Calculated results with some random noise added

Q: What does approximate HSE06 give for Mn migration by the interstitial mechanism in BN in P63/mmc (hexagonal, charge +2, unpaired electrons: 5)?
A: The hopping barrier for long-range diffusion (within the (0 0 1) plane) is 0.41 eV.

Q: What does approximate HSE06 give for a nearest-neighbor pair of substitutional carbon on the oxygen sublattice and substitutional carbon on the aluminum sublattice in α-Al2O3 (remark: a level of C_Al–C_O may be missing)?
A: The transition level above valence band (-1/-3) is 5.92 eV.

Task: estimate the approximate HSE06 result for B on Si's site next to Te on Si's site in diamond cubic Si in Fd-3m.
Answer: transition level for +1/0 relative to the VBM 1.7 eV

Q: What does approximate HSE06 give for Zr on Y's site next to interstitial H in bixbyite Y2O3?
A: The ε(-1/-2) referenced to the valence band edge is 5.56 eV.

Task: estimate the approximate HSE06 result for the Si_Ga-V_In pair in crystalline InGaZnO4, with Ga and Zn ordered in rows (remark: Si_Ga–v_In can rearrange into a lower defect).
Answer: charge-conserving binding energy for Si_Ga(+1) + v_In(-3) → Si_Ga–v_In(-2) 0.96 eV

Q: What does approximate HSE06 give for the first-neighbour pair formed by Mg on the Si sublattice and substitutional Mg on the Si site in beta-Si3N4 (remark: Mg_Si–Mg_Si(-4) may not be converged)?
A: The transition level above valence band (-3/-4) is 3.38 eV.

Q: What does approximate HSE06 give for C on Si's site next to vanadium (V, which isn't a vacancy) on Si's site in 4H-SiC in P63mc?
A: The association energy (E$_F$ at the CBM, energy released on pairing) is 0.39 eV.

Q: What does approximate HSE06 give for Ba on Hf's site next to S on O's site in monoclinic HfO2?
A: The 0/-2 level relative to the VBM is 2.42 eV.

Task: estimate the approximate HSE06 result for the Sr_Zr substitutional defect as a nearest neighbour of the Si_Zr substitutional defect in monoclinic ZrO2 in P21/c (remark: the host may rearrange around Si_Zr–Sr_Zr(0)).
Answer: 0/-2 level relative to the VBM 1.73 eV

Q: What does approximate HSE06 give for a complex of a B_C substitution and nitrogen in place of one carbon atom in diamond?
A: The binding energy (positive if they attract) (B_C(-1) + N_C(+1) → B_C–N_C(0)) is 2.19 eV.

Q: What does approximate HSE06 give for As on Si's site next to P on Si's site in SiGe, ordered as zinc blende (the real alloy is random) (remark: As_Si–P_Si(+1) can rearrange into a lower defect; As_Si–P_Si can rearrange into a lower defect; P_Si(+1) can rearrange into a lower defect)?
A: The binding energy (positive if they attract) (As_Si(+1) + P_Si(+1) + e⁻ → As_Si–P_Si(+1)) is -0.1 eV.

Q: What does approximate HSE06 give for C on O's site next to Mg on Ga's site in β-Ga2O3 (remark: the host may rearrange around C_O–Mg_Ga(+1))?
A: The (+1/0) level measured from the valence band maximum is 2.36 eV.